Estimates for ideal, clean interfaces

Formula  Theory  Remark  W_sep [J m-2]
Pbcn FeAl3Si2(110) on Cmcm V2B3(010)  surrogate r2SCAN+rVV10  -  3.86
Sc(0001) on Nb2C(01−11) (anti-CdI2 structure)  surrogate r2SCAN+rVV10  this method has passed no lab check, and failed one on pairs that react  3.49
P213 OsSi(100) on I4/mmm Ba2ZrS4(001)  surrogate r2SCAN+rVV10  -  1.74
Pd(001) on a TaN(110) (rock salt structure) substrate  surrogate r2SCAN+rVV10  this method has passed no lab check, and failed one on pairs that react  4.06
K(110) on a LaPO₄(001) (monazite type) substrate  surrogate r2SCAN+rVV10  this method failed a lab check: a work of adhesion's change between two substrates  0.61
Imma Zn2SnO4(010) [spinel (110)] on Pnnm FeSe2(010)  surrogate r2SCAN+rVV10  -  1.13
Pm-3m TbMg(111) on R-3 CaMgC2O6(10-11)  surrogate r2SCAN+rVV10  this method failed a lab check: work of separation  0.98
monoclinic Ga₄GeO₈(001) with a cubic NaBr(110) overlayer  surrogate r2SCAN+rVV10  -  0.35
orthorhombic PtGe₂(110) with a delafossite PtCoO₂(011̄2) overlayer  surrogate r2SCAN+rVV10  -  1.55
ε-GaSe(0001) with a pyroxene-type BiGaO₃(010) overlayer  surrogate r2SCAN+rVV10  -  0.24
rock-salt KI(110) with a cubic KTaO₃(110) overlayer  surrogate r2SCAN+rVV10  -  0.55
rhombohedral SmSI(0001) with a cubic PrB₆(111) overlayer  surrogate r2SCAN+rVV10  this method failed a lab check: work of separation  0.29
tetragonal CdAs₂(100) with a rhombohedral AlF₃(0001) overlayer  surrogate r2SCAN+rVV10  -  0.79
orthorhombic HfSi₂(001) with a tetragonal NbPd₃(112) overlayer  surrogate r2SCAN+rVV10  -  3.65
cubic CoAl(110) with a hexagonal MgB₂(101̄1) overlayer  surrogate r2SCAN+rVV10  -  2.92
tetragonal RbAgO(101) with an orthorhombic SiSe₂(100) overlayer  surrogate r2SCAN+rVV10  -  0.31